Surrogate-model predictions

HfZrO4 (space group Pc), N on O's site next to Ti on Zr's site, an ordered alloy
functional: ML-predicted HSE06
complex binding energy (positive if bound) for neutral pair from neutral constituents: 0.3 eV

cubic Sc2O3 (space group Ia-3), W–F complex (W(Sc)–F(O))
functional: estimated HSE06
complex binding energy (positive if bound) for neutral pair from neutral constituents: 0.78 eV